{"formula": "amorphous As61Ta27Ti12 oxynitride with 40% N", "xc": "ML-DFT (r2SCAN)", "remark": "a learned potential made the glass", "predicted energy gap including band tails [eV]": 2.09}
{"formula": "monoclinic NbZrAcO₆", "sg": "P2/m, No. 10", "xc": "ML-PBE0", "static dielectric constant κ": 23.6}
{"formula": "orthorhombic CoSn₈Sb₈Pt₇", "sg": "Pmm2, No. 25", "xc": "ML-DFT (r2SCAN)", "average linear thermal expansion coefficient at 300 K [×10⁻⁶ K⁻¹]": 9.6}
{"formula": "Al8SbAs7", "sg": "F-43m", "case": "(110) surface", "xc": "an ML model of the study of adsorption in HSE06 (starting from r2SCAN's structures)", "sulfur adsorption energy calculated with the HSE06 hybrid functional [eV]": -0.34}
{"formula": "Mo", "case": "dilute Ag impurity", "xc": "ML-DFT (r2SCAN)", "solution energy relative to the elemental solute [eV]": 1.98}
{"formula": "α-Al(111)/monoclinic ZnV₂O₆(201)", "xc": "ML-r2SCAN+rVV10", "remark": "this method failed a lab check", "ideal work of separation [J/m^2]": 1.47}
{"formula": "tetragonal AlGa₃P₄", "sg": "I4̄2m, No. 121", "case": "gallium-site vanadium", "xc": "ML-hybrid DFT (HSE06)", "remark": "further charges may be stable", "charge-state transition level (0/+) referenced to the VBM [eV]": 0.01}
{"formula": "amorphous Se65Zn24Si11 oxide", "xc": "ML-r2SCAN+rVV10", "remark": "a learned potential made the glass", "density [g/cm3]": 4.16}